Properties predicted by machine learning (not first-principles results)

BaAgRhI6 [I-4] by ML-DFT (r2SCAN) => negative ratio of transverse to axial strain 0.343
Ca4Cu3In [Pmm2] by ML-DFT (r2SCAN) => negative ratio of transverse to axial strain 0.310
Rh2GaCo [P4/mmm] by ML-DFT (r2SCAN) => negative ratio of transverse to axial strain 0.321
LaIrZn2Ga [Imm2] by ML-DFT (r2SCAN) => negative ratio of transverse to axial strain 0.373
Y2Rh5Ge4 [Fmmm] by ML-DFT (r2SCAN) => negative ratio of transverse to axial strain 0.312
HgMnAs2 [Pmn21] by ML-DFT (r2SCAN) => negative ratio of transverse to axial strain 0.341
Sr2Mn2O4Se [Pnma] by ML-DFT (r2SCAN) => negative ratio of transverse to axial strain 0.306
Y2Rh4GaAl3 [P-4m2] by ML-DFT (r2SCAN) => negative ratio of transverse to axial strain 0.397
Sm2Y3Tl3C2 [P63/mmc] by ML-DFT (r2SCAN) => negative ratio of transverse to axial strain 0.240
Y7In8Si7NiGe [Amm2] by ML-DFT (r2SCAN) => negative ratio of transverse to axial strain 0.264
Nb2CoGe12 [C2] by ML-DFT (r2SCAN) => negative ratio of transverse to axial strain 0.221
In3BrF2 [Pn-3m] by ML-r²SCAN+rVV10 => negative ratio of transverse to axial strain 0.356
Ti6RhP2 [P-62m] by ML-DFT (r2SCAN) => negative ratio of transverse to axial strain 0.282
La2Ir3Si [R-3m] by ML-DFT (r2SCAN) => negative ratio of transverse to axial strain 0.378
Ru5Rh6Ag [Immm] by ML-DFT (r2SCAN) => negative ratio of transverse to axial strain 0.268
Sc4H13N3NiO6Cr2 [P-1] by ML-r²SCAN+rVV10 => negative ratio of transverse to axial strain 0.283
ScZr12In3 [P4/mmm] by ML-DFT (r2SCAN) => negative ratio of transverse to axial strain 0.274
SrIrGa2Si [Imm2] by ML-DFT (r2SCAN) => negative ratio of transverse to axial strain 0.286
BaSrMo3O8 [P-1] by ML-r²SCAN+U => negative ratio of transverse to axial strain 0.297
SrMgGa2Si [Imm2] by ML-DFT (r2SCAN) => negative ratio of transverse to axial strain 0.235
Fe4Zn2N [Cmmm] by ML-DFT (r2SCAN) => negative ratio of transverse to axial strain 0.290
CeFeC [I-4m2] by ML-DFT (r2SCAN) => negative ratio of transverse to axial strain 0.318
MoP2B4 [Immm] by ML-DFT (r2SCAN) => negative ratio of transverse to axial strain 0.170
S2RuGa3 [P4/mmm] by ML-DFT (r2SCAN) => negative ratio of transverse to axial strain 0.303